Estimates for ideal, clean interfaces

At the ML-r2SCAN+rVV10 level, an orthorhombic Ag2SO4(001)/hexagonal LiO(10-10) junction shows a work of separation of 0.5 J/m². According to ML-r2SCAN+rVV10, a cubic LiTl(110)/orthorhombic Nb2B3(111) junction has a work of separation of 2 J/m². According to ML-r2SCAN+rVV10, Fm-3m AcH2(110) on Im-3m Ir3Ge7(110) has a work of separation of 2 J/m². According to ML-r2SCAN+rVV10, P63/mmc C(0001) on P63/mmc Co(0001) has a work of separation of 0.8 J/m². According to ML-r2SCAN+rVV10, an orthorhombic AgCd2GaS4(110)/hexagonal InN(10-10) junction has a work of separation of 1.2 J/m². According to ML-r2SCAN+rVV10, F-43m GaAs(111)B on R-3m KHoS2(0001) has a work of separation of 0.7 J/m². According to ML-r2SCAN+rVV10, a cubic CdTe(100)/cubic CrN(100) junction has a work of separation of 0.7 J/m². At the ML-r2SCAN+rVV10 level, a HfO2(010) [Pbca]/cubic KF(100) junction shows a work of separation of 1.1 J/m². According to ML-r2SCAN+rVV10, an orthorhombic HfSi(001)/cubic CuCl(110) junction (remark: this method failed a lab check: work of separation) has a work of separation of 1.8 J/m². At the ML-r2SCAN+rVV10 level, a monoclinic ZnSiO3(100)/trigonal Pr2O3(0001) junction shows a work of separation of 1.4 J/m². According to ML-r2SCAN+rVV10, a hexagonal WC(11-20)/orthorhombic Ca2Al2O5(010) junction (remark: this method failed a lab check: work of separation) has a work of separation of 2.3 J/m². According to ML-r2SCAN+rVV10, a cubic TiRe(111)/hexagonal LaGa2(0001) junction has a work of separation of 4.8 J/m².